Crystal & Space group & Theory & Onset of direct absorption at 1 per μm [eV] \\
\hline
C$_{10}$H$_{12}$FAlO$_{3}$ & P2$_{1}$ & ML-r²SCAN+rVV10 shifted to the HSE06 gap & 4.6 \\
MgAl$_{10}$O$_{16}$ & R3m & ML-r²SCAN shifted to the HSE06 gap & 7.0 \\